Approximate values from a learned model for real and hypothetical materials:

When monolayer BiOBr on Bi(01-12) is calculated with ML-r2SCAN+rVV10, the rigid work of separation is 0.25 J m⁻².

We ran ML-r2SCAN+rVV10 on In(101) on top of Sn-terminated Zr2SnC(0001) (remark: this method failed a lab check) and found that its interfacial work of separation is 1.48 J m⁻².